Sc14As3Se6S4 (space group Cmcm) | ML-r2SCAN+D4 | heat of formation: -1.82 eV per atom
CrCuAl (space group C2/m) | ML-r²SCAN | heat of formation: -0.12 eV per atom